ML estimates for materials that may not exist (not first-principles results)

ML-r2SCAN run on FrH2AsO4 (P21) finished: hole effective mass mp* = 13.2 m_e
ML-r2SCAN+U run on La9Tb3Mn4Br18F6 (Cmc21) finished: hole effective mass mp* = 7.0 m_e
ML-r2SCAN+U run on PbCd(SO4)2 (C2/m) finished: hole effective mass mp* = 2.60 m_e
ML-r2SCAN+rVV10 run on C8H6CdClN3O3S (P21) finished: hole effective mass mp* = 6.1 m_e
ML-r2SCAN+U run on Cs2MnCoO4 (Fddd) finished: hole effective mass mp* = 9.0 m_e
ML-r2SCAN+rVV10 run on Ba4AsPBr2 (P2/m) finished: hole effective mass mp* = 3.3 m_e
ML-r2SCAN run on Cd2GeSiN4 (I-4) finished: hole effective mass mp* = 1.29 m_e
ML-r2SCAN run on Ac3GaO6 (Cmc21) finished: hole effective mass mp* = 3.4 m_e
ML-r2SCAN run on KO3 (P21/c) finished: hole effective mass mp* = 14.3 m_e
ML-r2SCAN+U run on NaLiMoBr6 (P-31c) finished: hole effective mass mp* = 2.88 m_e
ML-r2SCAN+U run on CaSmF6 (P-1) finished: hole effective mass mp* = 8.5 m_e
ML-r2SCAN+rVV10 run on BSeF (C2/m) finished: hole effective mass mp* = 0.58 m_e
ML-r2SCAN+rVV10 run on Li2Y2PaS6 (C2/m) finished: hole effective mass mp* = 28.3 m_e
ML-r2SCAN+rVV10 run on C4H8MgN2O8S (P-1) finished: hole effective mass mp* = 12.8 m_e
ML-r2SCAN run on CsNaCaH4 (P21/m) finished: hole effective mass mp* = 2.17 m_e
ML-r2SCAN+rVV10 run on Ba3S4Br2 (C2/c) finished: hole effective mass mp* = 2.84 m_e
ML-r2SCAN+U run on Mg3TiO4 (I4/mmm) finished: hole effective mass mp* = 3.5 m_e
ML-r2SCAN run on Na3LiZr2O6 (C2/m) finished: hole effective mass mp* = 3.5 m_e
ML-r2SCAN+U run on Mg28ZnNi8O37 (R3m) finished: hole effective mass mp* = 4.9 m_e
ML-r2SCAN+rVV10 run on YAgHgTe3 (P21/m) finished: hole effective mass mp* = 0.50 m_e
ML-r2SCAN run on YMnInO5 (Pbam) finished: hole effective mass mp* = 3.3 m_e
ML-r2SCAN, averaged at 300 K, over all directions run on Sr2PbHfO6 (P21/c) finished: direction-averaged hole mass = 3.00 m_e
ML-r2SCAN run on Ca6PtO8 (Fm-3m) finished: hole effective mass mp* = 2.28 m_e
ML-r2SCAN+rVV10 run on C8H14INO2Si (P21) finished: hole effective mass mp* = 7.9 m_e
ML-r2SCAN+U run on Na2V3InF16 (P21) finished: hole effective mass mp* = 26.2 m_e
ML-r2SCAN+rVV10 run on Al7Si16AsO48 (P1) finished: hole effective mass mp* = 12.9 m_e
ML-r2SCAN+rVV10 run on Sn(BF4)F (Cc) finished: hole effective mass mp* = 3.13 m_e
ML-r2SCAN+rVV10 run on BaNiP2 (P21) finished: hole effective mass mp* = 1.00 m_e
ML-r2SCAN+U run on LaVF6 (Fm-3m) finished: hole effective mass mp* = 18.7 m_e
ML-r2SCAN run on Ba2Zr3As4SO22 (C2/c) finished: hole effective mass mp* = 14.5 m_e
ML-r2SCAN+rVV10 run on PbHfSe3 (Pnma) finished: hole effective mass mp* = 0.70 m_e
ML-r2SCAN+U, averaged at 300 K run on Tl2CoMnO6 (R3) finished: direction-averaged hole mass = 1.71 m_e